Machine-learning estimates, not calculations

ML-estimated r2SCAN+rVV10 run on Pm-3m SrHg(110) on F-43m AlAs(100) (remark: this method failed a lab check: work of separation) finished: work of separation W_sep = 1.53 J m⁻²
ML-estimated r2SCAN+rVV10 run on P6₃/mmc Ti(101̄1) on C2/c Ta₂O₅(110) (remark: this method failed a lab check: work of separation) finished: work of separation W_sep = 3.05 J m⁻²
ML-estimated r2SCAN+rVV10 run on Pm3̄m ScPt₃(100) on Fm3̄m NbN(100) finished: work of separation W_sep = 3.12 J m⁻²
ML-estimated r2SCAN+rVV10 run on Pm3̄m CsAu(110) on Ama2 Sr₂SnS₄(100) finished: work of separation W_sep = 0.61 J m⁻²
ML-estimated r2SCAN+rVV10 run on Cmcm LaRh(010) on Pm-3m TmTl(100) finished: work of separation W_sep = 2.01 J m⁻²
ML-estimated r2SCAN+rVV10 run on I4/mmm Pa(110) on P4/mmm MnPt(110) finished: work of separation W_sep = 4.16 J m⁻²
ML-estimated r2SCAN+rVV10 run on P6₃/mmc Ti₂InN(0001) on Pm3̄m TlCl(110) (remark: this method failed a lab check: work of separation) finished: work of separation W_sep = 1.73 J m⁻²
ML-estimated r2SCAN+rVV10 run on P4/mmm MnPt(101) on Fm3̄m NiO(100) (remark: this method failed a lab check: work of separation) finished: work of separation W_sep = 1.62 J m⁻²
ML-estimated r2SCAN+rVV10 run on P6₃/mmc Re(0001) on Pnma Co₂Si(101) finished: work of separation W_sep = 5.3 J m⁻²
ML-estimated r2SCAN+rVV10 run on Fm-3m Ag(111) on Pm-3m SrMg(100) finished: work of separation W_sep = 1.69 J m⁻²
ML-estimated r2SCAN+rVV10 run on R3̄m RbTmS₂(0001) on F4̄3m AlAs(110) finished: work of separation W_sep = 0.19 J m⁻²
ML-estimated r2SCAN+rVV10 run on P6₃/mmc Pm(0001) on P6₃/mcm Ti₅Si₃(0001) finished: work of separation W_sep = 2.84 J m⁻²
ML-estimated r2SCAN+rVV10 run on Fm-3m Rh(100) on R32 Ni3Se2(10-11) finished: work of separation W_sep = 2.85 J m⁻²
ML-estimated r2SCAN+rVV10 run on P63/mmc Mg(0001) on I4/mcm Hf2Si(001) finished: work of separation W_sep = 2.31 J m⁻²
ML-estimated r2SCAN+rVV10 run on P6₃/mmc Ti(101̄1) on Fm3̄m YP(100) finished: work of separation W_sep = 2.54 J m⁻²
ML-estimated r2SCAN+rVV10 run on TiAl(101) on Sn-ended Ti2SnC(0001) (211 MAX structure) (remark: this method has passed no lab check, and failed one on pairs that react) finished: work of separation W_sep = 2.8 J m⁻²
ML-estimated r2SCAN+rVV10 run on Pm3̄m TbZn(110) on P3̄m1 TiSe₂(0001) finished: work of separation W_sep = 1.8 J m⁻²
ML-estimated r2SCAN+rVV10 run on P6₃/mcm Zr₅Ge₃(101̄0) on I4/m Ti₅Se₄(100) finished: work of separation W_sep = 1.69 J m⁻²
ML-estimated r2SCAN+rVV10 run on Fm3̄m Ir₂P(111) on Ibam Ba₂ZnBi₂(110) (remark: this method failed a lab check: work of separation) finished: work of separation W_sep = 1.65 J m⁻²
ML-estimated r2SCAN+rVV10 run on I4/mmm WSi₂(110) on Im3̄m Ta(100) finished: work of separation W_sep = 4.57 J m⁻²
ML-estimated r2SCAN+rVV10 run on P4/nmm PaAs₂(001) on P6₃/mmc Mg(0001) finished: work of separation W_sep = 1.28 J m⁻²
ML-estimated r2SCAN+rVV10 run on Fm3̄m Rh(110) on Pbcn W₂C(010) finished: work of separation W_sep = 5.16 J m⁻²
ML-estimated r2SCAN+rVV10 run on Fm-3m CaSe(100) on P-3m1 TiS2(0001) finished: work of separation W_sep = 0.41 J m⁻²
ML-estimated r2SCAN+rVV10 run on R-3m CsICl2(12-32) on P63/mmc SrCuAs(10-10) finished: work of separation W_sep = 1.32 J m⁻²
ML-estimated r2SCAN+rVV10 run on P4/mmm FePt(101) on P3̄m1 Sm₂O₂S(011̄1) (remark: this method failed a lab check: work of separation) finished: work of separation W_sep = 1.47 J m⁻²
ML-estimated r2SCAN+rVV10 run on P4/mcc TaTe4(110) on Fm-3m LaSb(100) finished: work of separation W_sep = 0.54 J m⁻²
ML-estimated r2SCAN+rVV10 run on I4/mcm TiSb₂(110) on Fm3̄m Na₂O(110) (remark: this method failed a lab check: work of separation) finished: work of separation W_sep = 0.97 J m⁻²
ML-estimated r2SCAN+rVV10 run on I4/mcm Ta5Si3(110) on Pm-3n W(110) finished: work of separation W_sep = 5.84 J m⁻²
ML-estimated r2SCAN+rVV10 run on Pm3̄n V₃Sb(100) on Fm3̄m Ca(100) finished: work of separation W_sep = 1.77 J m⁻²
ML-estimated r2SCAN+rVV10 run on P6₃/mmc ZrNi₃(0001) on Fd3̄m PrMg₂(100) finished: work of separation W_sep = 2.86 J m⁻²
ML-estimated r2SCAN+rVV10 run on Pm-3m NdHg(110) on I-42d CuGaS2(101) (remark: this method failed a lab check: work of separation) finished: work of separation W_sep = 1.91 J m⁻²
ML-estimated r2SCAN+rVV10 run on P4/nmm TaMoN(001) on P4/nmm BiOF(001) (remark: this method failed a lab check: work of separation) finished: work of separation W_sep = 1.03 J m⁻²